Y15Fe2Ni3Rh4 (space group P3m1, trigonal) was studied in ML-r²SCAN, where its visible transmittance T_vis at a film thickness of 10 nm equals 26.3 %.

Mg3Ag4In (space group I4/mmm, tetragonal) was studied in ML-r²SCAN, where its visible transmittance T_vis at a film thickness of 10 nm equals 15.6 %.

Ba5Mg2MnIr4N8 (space group P-4m2, tetragonal) was studied in ML-r²SCAN, where its visible transmittance T_vis at a film thickness of 10 nm equals 58.0 %.

TcRh (space group I4mm, tetragonal) was studied in ML-r²SCAN, where its visible transmittance T_vis at a film thickness of 10 nm equals 7.16 %.

Ba2CaGa2 (space group R-3m, rhombohedral) was studied in ML-r²SCAN, where its visible transmittance T_vis at a film thickness of 10 nm equals 27.9 %.

ThMn2B6 (space group Immm, orthorhombic) was studied in ML-r²SCAN, where its visible transmittance T_vis at a film thickness of 10 nm equals 24.2 %.

SrCa3Fe (space group Pmn21, orthorhombic) was studied in ML-r2SCAN+rVV10, where its visible transmittance T_vis at a film thickness of 10 nm equals 48.1 %.

Within ML-r²SCAN, Sc6Zn4As2Pd2Rh (space group C2/m, monoclinic) is found to have a visible transmittance T_vis at a film thickness of 10 nm of 32.3 %.